Surrogate-model predictions for real and hypothetical materials (not first-principles results)

formula & symmetry & system & theory & remark & result \\
\hline
CsKC4N6 & C2/c & (110) surface & ML-r²SCAN & - & VBM depth below vacuum 6.17 eV \\
Bi(0001)/TiB(101) stack & - & - & ML-r2SCAN+rVV10 & this method failed a lab check & work of separation W_sep 1.42 J m-2 \\
Sn2Te3Pb & P-1 & - & ML-r2SCAN+rVV10 & - & average lattice thermal conductivity κL at room temperature without isotope scattering (Boltzmann transport equation, r2SCAN) 0.77 W/m-K \\
β-In0.5Ga1.5O3/β-Al1.5Ga0.5O3, pseudomorphic on β-Al0.5Ga1.5O3(001) & - & - & an ML model of a dielectric-dependent hybrid+SOC & this method failed a lab check & hole barrier from β-In0.5Ga1.5O3 into β-Al1.5Ga0.5O3 0.49 eV \\